Approximate values from a learned model for known or invented materials.

Formula & Space group & Method & Remark & Result \\
\hline
2L-Zr$_{2}$PTe$_{2}$ & - & ML-r2SCAN+rVV10 & this method failed a lab check & work of separation W$_{sep}$ 0.361 J m⁻² \\
a-GeN:H (76 at.% Ge, 7 at.% N and 17 at.% H, density 2.151 g/cm³) & - & ML-r2SCAN+rVV10 & a learned potential made the glass & modulus of elasticity in tension 84 GPa \\
NaBaNdWO$_{6}$ & #216 & ML-DFT-r2SCAN & - & ΔH$_{f}$ -2.87 eV atom⁻¹ \\
cubic palladium (110) on top of rhombohedral bismuth telluride (0001) & - & ML-r2SCAN+rVV10 with HSE06 band edges & this method failed a lab check & electron injection barrier -0.40 eV \\